{"compound": "UBa2Te3S11", "space_group": "C2/m, No. 12", "method": "ML-r2SCAN+rVV10", "shear modulus [GPa]": 13}
{"compound": "WPt5FeAl", "space_group": "P4/mmm, No. 123", "method": "ML-DFT-r2SCAN", "shear modulus [GPa]": 111}
{"compound": "HfTi15Te16", "space_group": "Fmm2, No. 42", "method": "ML-DFT-r2SCAN", "shear modulus [GPa]": 54}
{"compound": "MgZn2O3", "space_group": "P21", "method": "ML-DFT-r2SCAN", "shear modulus [GPa]": 44}
{"compound": "Cu4NaN4", "space_group": "P-3m1, No. 164", "method": "ML-DFT-r2SCAN", "shear modulus [GPa]": 29}
{"compound": "Co3S4", "space_group": "R-3m, No. 166", "method": "ML-r2SCAN+rVV10", "shear modulus [GPa]": 52}
{"compound": "In5NiDy", "space_group": "P4/mmm, No. 123", "method": "ML-DFT-r2SCAN", "shear modulus [GPa]": 32}
{"compound": "CoSr2SbO6", "space_group": "P-1, No. 2", "method": "ML-r2SCAN+U", "shear modulus [GPa]": 66}
{"compound": "Os7H7CuNO6", "space_group": "C2/c, No. 15", "method": "ML-r2SCAN+rVV10", "shear modulus [GPa]": 63}
{"compound": "TlSrHfNi3", "space_group": "P21/m", "method": "ML-r2SCAN+rVV10", "shear modulus [GPa]": 29}
{"compound": "Rh2CuIn", "space_group": "Fm-3m", "method": "ML-r2SCAN+rVV10", "shear modulus [GPa]": 64}
{"compound": "Sn12Au3Sr2", "space_group": "P-1, No. 2", "method": "ML-DFT-r2SCAN", "shear modulus [GPa]": 18}
{"compound": "NaTa7W6Bi2", "space_group": "Pm", "method": "ML-DFT-r2SCAN", "shear modulus [GPa]": 41}
{"compound": "Cu6Ga14Al3Ta3Mg6", "space_group": "P4/nmm, No. 129", "method": "ML-DFT-r2SCAN", "shear modulus [GPa]": 51}
{"compound": "Sn3PtO8", "space_group": "P2/m, No. 10", "method": "ML-DFT-r2SCAN", "shear modulus [GPa]": 94}
{"compound": "KNaHgTe", "space_group": "F-43m", "method": "ML-r2SCAN+rVV10", "shear modulus [GPa]": 11}